However they are worded, all statements below give machine-learned estimates of the named method's results, not calculations or measurements. Some random noise has been added.

Estimated r2SCAN+rVV10 puts the impurity-modified work of separation for Mo(110) on C-ended ζ-Fe2N-type W2C(110) with 3.8 atoms/nm² of H where the two meet (remark: this method has passed no lab check, and failed one on pairs that react) at 3.8 J/m2.
For the relaxed work of separation (impurity left on the energetically preferred surface) for a film of Ag(111) on α-MoB-type WB(112) with C at 5.2 atoms per nm² at the interface (remark: not checked against measurements), the estimated r2SCAN value is about 1.4 J/m2.
Based on estimated r2SCAN+rVV10, the relaxed adhesion energy (work per area to split the interface, minimized over which surface keeps the impurity) for Mo(110) on Co-ended CoSi(111) (FeSi structure) with C at an areal density of 4.0 nm^-2 between them (remark: this method has passed no lab check, and failed one on pairs that react) is estimated at 4.2 J/m².
The estimated r2SCAN number for the work of separation after relaxation of the K(110)/TiAl-ended antiperovskite-type Ti3AlC(001) boundary decorated with Mg at 8.7 atoms per nm² (remark: not checked against measurements) is 0.46 J/m².
Property: relaxed work of separation (cost per unit area of detaching the film, with the impurity on the more favourable face); system: Nb(110) on SnO2(100) (rutile structure) with S at an areal density of 2.2 nm^-2 trapped beneath the film (remark: not checked against measurements); estimated r2SCAN value: about 3.0 J/m2.
The estimated r2SCAN+rVV10 functional places the work of separation for the Al(001)/Mg-ended cubic perovskite-type KMgF3(001) boundary decorated with P at a coverage of 1.00 ML (remark: this method failed a lab check: a work of adhesion's change between two substrates) at 0.52 J/m².
